Provenance: each value below was estimated by a machine-learned model emulating the named method, and none was calculated or measured. Some random noise has been added.

In the ML-predicted r2SCAN+rVV10 description of the Ir(001)/Ta2O5(110) (B-type pentoxide type) boundary decorated with 9.5 atoms of manganese per square nanometre (remark: this method failed a lab check: a work of adhesion's change between two substrates), the separation energy per unit area (after relaxation, impurity kept on the side that minimizes the energy) is 2.9 J/m2.
For substitutional boron at the Ge(111) face beneath a layer of Ir2Si (Co2Si type) (remark: an idealized interface), the ML-predicted DFT-r2SCAN best-site segregation energy is about -0.38 eV.
Our ML-predicted DFT-r2SCAN estimate of the segregation energy (best interface site versus semiconductor bulk, negative values favour pile-up) for a substitutional tellurium atom located at the Ge(111)/Hf5Ge3 boundary (remark: an idealized interface) is -1.92 eV.
If you need the segregation energy (negative when the best interface site is more stable than a site inside the semiconductor) for substitutional bismuth placed at the La0.9Ga0.1O1.5-on-SiGe(001) interface (remark: an idealized interface; a learned potential made the glass), ML-predicted DFT-r2SCAN gives -0.22 eV.
Next is Cr on C's site next to interstitial Ti in C (Fd-3m), where ML-predicted DFT-HSE06 puts the binding energy (neutral pair from neutral constituents, positive if bound) at 6.3 eV.
The value we adopt for the ML-predicted DFT-r2SCAN interfacial work of separation (both surfaces relaxed, impurity retained by the one that binds it more strongly) of the interface between In(101) and LiF(110) (rock salt type) containing 4.5 magnesium atoms per square nanometre (remark: not checked against measurements) is 0.92 J/m2.
